an ML model of a dielectric-dependent hybrid with spin–orbit coupling predicts that a β-(AlₓGa₁₋ₓ)₂O₃ (x = 0.375)/β-(AlₓGa₁₋ₓ)₂O₃ (x = 0.625) heterostructure on β-Ga₂O₃(2̄01) (remark: this method failed a lab check) has a conduction band discontinuity ΔEc (positive if higher in β-Al₁.₂₅Ga₀.₇₅O₃) of 0.45 eV.
ML-r2SCAN+rVV10 gives bilayer NbCr2Se2S2 (remark: this method failed a lab check) a reversible work of separation per unit interface area of 0.370 J/m^2.